Surrogate-model predictions

| compound | space group | system | method | remark | result |
|---|---|---|---|---|---|
| 2H-MoS2 | P6_3/mmc, hexagonal | B(Mo)–Se(S) pair | ML-predicted hybrid DFT (HSE06) | shallow levels aren't counted | transition level below conduction band (-1/-2) 0.75 eV |
| monoclinic HfO2 | - | Pd(i) migration, 2+ charge state | ML-predicted DFT (r2SCAN) | - | migration barrier 3.73 eV |
| rhombohedral YOF | - | Si(i) migration, 4+ charge state | surrogate hybrid DFT (HSE06) | - | migration barrier 2.03 eV |
| diamond cubic Si | Fd-3m, cubic | La(Si)–Co(i) pair | ML-predicted hybrid DFT (HSE06) | - | binding energy (positive if they attract) (between neutral defects) 1.25 eV |